Na7US6 [No. 146] was studied in ML-r2SCAN with spin–orbit coupling, where its spin-splitting energy ΔE (CB) equals 9.0 meV.
Within ML-r2SCAN with spin–orbit coupling, SbSeF [No. 11] is found to have a spin-splitting energy ΔE (CB) of 0.0 meV.
Within ML-r2SCAN with spin–orbit coupling, K3Rb8Lu2Tl3F20 [No. 10] is found to have a spin-splitting energy ΔE (CB) of 0.0 meV.
Within ML-r2SCAN with spin–orbit coupling, RbMg3Te2 [No. 12] is found to have a spin-splitting energy ΔE (CB) of 0.0 meV.
Within ML-r2SCAN with spin–orbit coupling, BaSrGa4O8 [No. 44] is found to have a spin-splitting energy ΔE (CB) of 0.0 meV.
SbGeF5 [Cm] was studied in ML-r2SCAN with spin–orbit coupling, where its spin-splitting energy ΔE (CB) equals 49.6 meV.
Within ML-r2SCAN with spin–orbit coupling, Rb2WO3(SiO3) [Pnma] is found to have a spin-splitting energy ΔE (CB) of 0.0 meV.
KH2PO4 [No. 11] was studied in ML-r2SCAN with spin–orbit coupling, where its spin-splitting energy ΔE (CB) equals 0.0 meV.
Within ML-r2SCAN with spin–orbit coupling, CsPaP2 [No. 146] is found to have a spin-splitting energy ΔE (CB) of 52.8 meV.
GaTiBr5 [C2/c] was studied in ML-r2SCAN with spin–orbit coupling, where its spin-splitting energy ΔE (CB) equals 0.0 meV.
Cs5Sn3PbBr12Cl [No. 5] was studied in ML-r2SCAN with spin–orbit coupling, where its spin-splitting energy ΔE (CB) equals 29.8 meV.
CuHg2AlS4 [I-42m] was studied in ML-r2SCAN with spin–orbit coupling, where its spin-splitting energy ΔE (CB) equals 0.1 meV.
Within ML-r2SCAN with spin–orbit coupling, Hg6CdAs4Br6 [No. 205] is found to have a spin-splitting energy ΔE (CB) of 0.0 meV.
Within ML-r2SCAN with spin–orbit coupling, C8H15FN2O [No. 2] is found to have a spin-splitting energy ΔE (CB) of 0.0 meV.
AgPdFeF6 [No. 102] was studied in ML-r2SCAN with spin–orbit coupling, where its spin-splitting energy ΔE (CB) equals 0.2 meV.
Within ML-r2SCAN with spin–orbit coupling, Nb8AsP7O40 [No. 92] is found to have a spin-splitting energy ΔE (CB) of 0.0 meV.
RbTlF2 [No. 166] was studied in ML-r2SCAN with spin–orbit coupling, where its spin-splitting energy ΔE (CB) equals 0.0 meV.
Al2Ti3Si2O13 [No. 65] was studied in ML-r2SCAN with spin–orbit coupling, where its spin-splitting energy ΔE (CB) equals 0.0 meV.
ZrSeS4 [P2/m] was studied in ML-r2SCAN with spin–orbit coupling, where its spin-splitting energy ΔE (CB) equals 0.0 meV.
Ba4CaMg7Sb8 [P-3] was studied in ML-r2SCAN with spin–orbit coupling, where its spin-splitting energy ΔE (CB) equals 0.0 meV.
CsAg3S2 [Fd-3m] was studied in ML-r2SCAN with spin–orbit coupling, where its spin-splitting energy ΔE (CB) equals 0.0 meV.
Within ML-r2SCAN with spin–orbit coupling, TlH2PO3Se [Cm] is found to have a spin-splitting energy ΔE (CB) of 65.1 meV.
K2Ag2SiS4 [No. 13] was studied in ML-r2SCAN with spin–orbit coupling, where its spin-splitting energy ΔE (CB) equals 0.0 meV.
Ga2Se2S [No. 44] was studied in ML-r2SCAN with spin–orbit coupling, where its spin-splitting energy ΔE (CB) equals 0.3 meV.
Within ML-r2SCAN with spin–orbit coupling, KNbV2O8 [Pnma] is found to have a spin-splitting energy ΔE (CB) of 0.0 meV.
Within ML-r2SCAN with spin–orbit coupling, PS2 [No. 4] is found to have a spin-splitting energy ΔE (CB) of 0.9 meV.
Within ML-r2SCAN with spin–orbit coupling, AgS2BrO8 [No. 12] is found to have a spin-splitting energy ΔE (CB) of 0.0 meV.
Within ML-r2SCAN with spin–orbit coupling, CsSrBr2Cl [Cmcm] is found to have a spin-splitting energy ΔE (CB) of 0.0 meV.
Within ML-r2SCAN with spin–orbit coupling, Rb2BeTe2 [No. 46] is found to have a spin-splitting energy ΔE (CB) of 0.1 meV.
Rb2Ca6Bi2C3 [No. 189] was studied in ML-r2SCAN with spin–orbit coupling, where its spin-splitting energy ΔE (CB) equals 0.0 meV.
Ba4LiAuO6 [No. 63] was studied in ML-r2SCAN with spin–orbit coupling, where its spin-splitting energy ΔE (CB) equals 0.0 meV.
Within ML-r2SCAN with spin–orbit coupling, KNiVO4 [No. 148] is found to have a spin-splitting energy ΔE (CB) of 0.0 meV.